Estimates, from a fitted model

compound | ML-estimated modulus of compression [GPa]
Ga$_{0.539}$Nb$_{2.9}$V$_{0.1}$Te$_4$ 76
LiNi0.45Al0.045V0.005Co0.5O2 130
Li$_3$CoC$_4$ 57
NiO$_2$ (nickel(IV) oxide) 75
TiMn$_3$O$_{0.06}$B$_{0.94}$ 170
Ti3CuN 180
B$_{0.78}$C$_{0.22}$N$_{0.67}$ 310
LiAuIr$_2$ 200